Estimated by a model fitted to DFT

Crystal & Theory & Work of separation [J/m²] \\
\hline
film of Pt(111) on SrHg(100) & estimated r²SCAN+rVV10 & 3.2 \\